# Approximate values from a learned model

[ML-DFT-r2SCAN] Ba2Au3Ru4Sn (P-4m2, No. 115): interband ε2 (3 eV) = 12.3
[ML-DFT-r2SCAN] TmCoZn2 (Cmcm, No. 63): mean sound speed = 2.17 km/s
[ML-DFT-r2SCAN] Ca2PdAl3 (Pna21): states at Fermi level = 0.421 per eV per atom
[ML-DFT-r2SCAN] BaCu4P10 (R3m, No. 160): gap slope with pressure = -33 meV/GPa
[ML-DFT-r2SCAN] LaBiZn (C2/m, No. 12): daylight through a 10 nm film = 23.8 %
[ML-DFT-r2SCAN] Sc5Mg2As2 (Cmce, No. 64): states at Fermi level with spin-orbit coupling = 0.69 per eV per atom
[ML-DD-r2SCANH with spin-orbit coupling] KTaSe2 (P63/mmc): excess of the least direct gap over the band gap by DD-r2SCANH = 0.257 eV
[ML-DFT-r2SCAN] BaCrPdSb2 (I-4m2, No. 119): largest spin moment within a sphere = 3.53 μB